Estimated by a model fitted to DFT

Compound & Method & Remark & Ideal work of separation (W$_{sep}$) [J/m2] \\
\hline
MoC(10$\bar{1}$1) on a hexagonal MoTe$_{2}$(0001) substrate & surrogate r²SCAN+rVV10 & this method failed a lab check: work of separation & 1.08 \\